A fitted model's guesses:

Formula, Symmetry, System, Method, Result
YNbGa4P2, Fmm2, -, ML-DFT (r2SCAN), imaginary dielectric function ε_2 (interband only) at 0.75 eV 32.8
ThTa3Tl2C2, "P3m1, no. 156", -, ML-DFT (r2SCAN), second-order elastic constant C13 97 GPa
Fe4GaSnC2, "P-6m2, no. 187", -, ML-DFT (r2SCAN), highest spin moment in any atom-centred sphere 2.14 μ_B
Nb4VNi4Sb4, "I4/m, no. 87", -, ML-DFT (r2SCAN), longitudinal sound velocity v_L 5.45 km s⁻¹
Sr3InAs3, "Pnma, no. 62", -, ML-r2SCAN + spin-orbit coupling, conduction-electron spin splitting 0.0 meV
Ca3Cu2Ti3, "Cmcm, no. 63", -, ML-DFT (r2SCAN), imaginary dielectric function ε_2 (interband only) at 3 eV 7.78
NaAg2Br3, "Pmmn, no. 59", -, ML-r2SCAN + spin-orbit coupling, conduction-electron spin splitting 0.0 meV
Fm-3m TiN (100) on P-3m1 SnS2 (0001), -, -, ML-r2SCAN+rVV10, dipole potential step across the interface -2.67 eV
HgZnTe2, "I-42d, no. 122", -, ML-r2SCAN+rVV10, n-type DOS effective mass 0.053 m0
Ca3Y4O9, "R3, no. 146", -, ML-r2SCAN and HSE06, largest piezoelectric shear constant d 10.2 pC/N
Y2Ni4Ga3Ge, "P-4m2, no. 115", -, ML-DFT (r2SCAN), average sound velocity 2.73 km s⁻¹
PdAgInGe2, "P4/nmm, no. 129", -, ML-DFT (r2SCAN), cohesive energy of the solid 3.47 eV/atom
Zr3Ni2IrZn3, "P-62m, no. 189", -, ML-DFT (r2SCAN), unscreened plasma energy of the conduction electrons 3.39 eV
Ag2MgSiS4, I-42m, -, ML-DFT (r2SCAN), maximum energy harvesting figure of merit 2.06 GPa
ZnSi8S, "R3m, no. 160", -, ML-r2SCAN+rVV10, valence-band separation E_v1 − E_v2 0.008 eV
K3NaZn2H8, "P-3m1, no. 164", -, ML-DFT (r2SCAN), energy separation to the next conduction band 0.57 eV
BiMn4Se8, "R-3m, no. 166", -, ML-DFT (r2SCAN), μ_0M 0.546 T
Li2FeSnSe3S, "Cm, no. 8", calculated at 300 K, ML-DFT (r2SCAN), % of heat-carrying phonon scattering from 4ph processes 13.3
Cu3Ni4ZrO12, "Im-3, no. 204", -, ML-r2SCAN+U, μ_0M 0.262 T
PbSbO(PO4), "P-1, no. 2", -, ML-DFT (r2SCAN), m_pol (holes) 5.4 m0
Co15SnGe4Rh5, "P2/m, no. 10", -, ML-DFT (r2SCAN), bulk-to-shear modulus ratio 2.52
Nb2Zn3In2Ag, "P21/m, no. 11", -, ML-DFT (r2SCAN), "ω_p,max 3.76 eV"
SbRu3Zn2, "P6/mmm, no. 191", -, ML-DFT (r2SCAN), transverse sound velocity 2.56 km s⁻¹
Bi3InTe6, Cmc21, -, ML-r2SCAN + spin-orbit coupling, valence-band spin-splitting energy 66.54 meV